Estimated by a model fitted to DFT

compound, functional, remark, work of separation [J/m²]
CuAu₃(110) on CdTe(110), ML-predicted r²SCAN+rVV10, this method failed a lab check: work of separation, 1.06